# A fitted model's guesses for known or invented materials (not first-principles results)

HfZr₂NiK₄ (P4/mmm) by ML-DFT (PBEsol) -> incompressibility 14.8 GPa
Ag2C2O5 (P1) by ML-r²SCAN+U -> incompressibility 44.5 GPa
Sr₃PdSe₄ (Pmmm) by ML-r²SCAN+rVV10 -> incompressibility 49.8 GPa
AgAl₃Bi₂ (R3̄m) by ML-r²SCAN+rVV10 -> incompressibility 62 GPa